These calculated values have been blurred a little, so none is exact

approximate HSE06 run on 4H-SiC, nearest-neighbor pair of an O atom at an interstitial site and As on the Si site finished: binding energy when E_F lies at mid-gap = 0.09 eV
approximate HSE06 run on zinc-blende GaSb, single H interstitial in the first coordination shell of the Ga-on-Sb substitution (remark: Ga_Sb(0) may not be converged) finished: binding energy of the neutral pair = 1.94 eV
approximate HSE06 run on sapphire (Al2O3), extra O atom between lattice sites in the first coordination shell of one C atom in place of a host Al atom (remark: the host may rearrange around C_Al–O_i(+3)) finished: fixed-charge binding energy (q = +3) = 1.15 eV
approximate HSE06 run on wurtzite AlN [P63mc], O_N substitution paired with Zn in place of one Al atom finished: binding energy (positive if they attract) (Fermi level at the conduction band's bottom) = 0.51 eV